Machine-learning estimates, not calculations

Task: estimate the ML-predicted HSE06 result for niobium hopping via vacancies in GaP (F-43m) (zinc-blende, on Ga's site, paired with a vacancy of Ga, charge -1).
Answer: migration barrier 2.24 eV

Task: estimate the ML-estimated HSE06 result for the nearest-neighbour pair of Ba occupying one Si site and the Sn_Si substitutional defect in diamond cubic Si.
Answer: Fermi-level-dependent binding energy at the valence band's top 0.46 eV

Q: What does ML-HSE06 give for Ag on Al's site next to a vacancy of O in alpha-Al2O3 (R-3c)?
A: The fixed-charge binding energy for Ag_Al(-2) + v_O(+2) → Ag_Al–v_O(0) is 3.1 eV.

Q: What does ML-estimated HSE06 give for a Ge_Si substitution paired with a H_i interstitial in 4H-SiC?
A: The binding energy of the complex formed via Ge_Si(0) + H_i(+1) → Ge_Si–H_i(+1) is 0.14 eV.

Q: What does ML-estimated HSE06 give for interstitial chlorine beside substitutional yttrium on the zirconium sublattice in monoclinic ZrO2?
A: The binding energy of the +2 complex is 0.89 eV.

Task: estimate the ML-estimated HSE06 result for one F atom in place of a host Te atom next to one Fe atom in place of a host Zn atom in sphalerite ZnTe (remark: shallow levels aren't counted).
Answer: ε(+1/-1) referenced to the valence band edge 1.51 eV

Q: What does surrogate HSE06 give for substitutional B on the Hf site as a nearest neighbour of Al substituting for Zr in HfZrO4 (Pc) (an ordered alloy)?
A: The binding energy (positive if they attract) (Al_Zr(-1) + B_Hf(-1) → Al_Zr–B_Hf(-2)) is 0.31 eV.

Task: estimate the ML-predicted r2SCAN result for Ca_Al + V_Al complex in Al (fcc).
Answer: activation energy for migration 1.41 eV

Q: What does ML-predicted HSE06 give for Sb occupying one La site immediately neighbouring the Lu_Al substitutional defect in rhombohedral LaAlO3 (remark: shallow levels aren't counted)?
A: The (0/-2) level measured from the valence band maximum is 4.6 eV.

Q: What does ML-predicted HSE06 give for F on O's site next to Ta on Be's site in wurtzite BeO?
A: The binding energy associated with F_O(+1) + Ta_Be(+3) → F_O–Ta_Be(+4) is -2.15 eV.

Q: What does ML-predicted HSE06 give for a Na_B substitution paired with a strontium atom occupying a boron site in bulk hexagonal BN?
A: The neutral-state association energy is 2.91 eV.

Task: estimate the ML-estimated r²SCAN result for vanadium interstitial migration in bulk 2H-MoS2 (No. 194) (doubly positive).
Answer: migration barrier 1.43 eV

Task: estimate the ML-estimated HSE06 result for As occupying one N site next to Li on the Al sublattice in 2H-AlN (remark: shallow levels aren't counted).
Answer: +3/+2 level relative to the VBM 0.94 eV

Q: What does ML-HSE06 give for S on O's site next to interstitial Be in polar orthorhombic HfO2?
A: The binding energy (positive if they attract) (S_O(-1) + Be_i(-2) → S_O–Be_i(-3)) is 0.53 eV.

Q: What does estimated HSE06 give for vacancy-mediated nitrogen diffusion in YF3 (Pnma) (orthorhombic, on F's site, paired with a vacancy of F, charge -1)?
A: The migration barrier is 0.89 eV.

Task: estimate the estimated r2SCAN result for Co migration by the interstitial mechanism in MgO (Fm-3m) (rock-salt, charge +3).
Answer: long-range migration barrier 1.01 eV

Task: estimate the estimated HSE06 result for substitutional Cl on the N site in the first coordination shell of the Sn-on-Ga substitution in wurtzite GaN.
Answer: fixed-charge binding energy (q = +1) 0.42 eV

Task: estimate the ML-HSE06 result for the nearest-neighbour configuration of a single Na interstitial and substitutional P on the Se site in 2H-WSe2.
Answer: binding energy of the pair in charge state 0 0.53 eV

Q: What does ML-predicted HSE06 give for the I-on-O substitution as a nearest neighbour of substitutional Re on the Si site in α-quartz SiO2 (P3221)?
A: The binding energy (positive if they attract) (I_O(+1) + Re_Si(+3) → I_O–Re_Si(+4)) is -1.69 eV.

Task: estimate the surrogate HSE06 result for Si on O's site next to interstitial C in hexagonal La2O3 (P-3m1) (remark: shallow levels aren't counted).
Answer: transition level above valence band (+2/0) 3.09 eV

Task: estimate the estimated HSE06 result for the 0 state of the W interstitial in orthorhombic Si2N2O.
Answer: migration energy 1.11 eV

Q: What does ML-predicted HSE06 give for a nearest-neighbor pair of a Ni_i interstitial and a Na_Ti substitution in rutile TiO2?
A: The binding energy with pair and constituents neutral is 3.95 eV.

Q: What does surrogate HSE06 give for substitutional Sn on the Ge site as a nearest neighbour of the N-on-O substitution in rutile GeO2?
A: The binding energy evaluated at the valence band's top is 0.04 eV.

Q: What does ML-predicted r2SCAN give for N_int in the +1 charge state in SnO (tetragonal)?
A: The migration barrier is 1.25 eV.